Predictions of a model fitted to DFT for materials that may not exist (not simulated directly).

melt-quenched amorphous Si$_{48}$C$_{24}$H$_{26}$B$_{2}$ (1.943 g/cm3)
functional: ML-r²SCAN+rVV10
remark: a learned potential made the glass
average bond length: 2.05 angstrom